Predictions of a model fitted to DFT for materials that may not exist (not simulated directly):

ZrSe2 monolayer on a TiSe2 electrode; ML-r²SCAN+rVV10; rigid work of separation: 0.25 J/m²
Fm-3m Au(111) on R-3m BaTiF6(11-20); ML-r²SCAN+rVV10 with HSE06 band edges (remark: this method failed a lab check); electron Schottky barrier: 1.11 eV